Task: estimate the ML-DFT (r2SCAN) result for phe-BeP<sub>2</sub>N<sub>4</sub>.
Answer: static permittivity 8.0